# Output of a DFT surrogate for materials that may not exist (not simulated directly)

- Fr3Rb3ZnH10Pd (space group #127): ML-DFT (r2SCAN) electron mass (along c) 0.7 m_e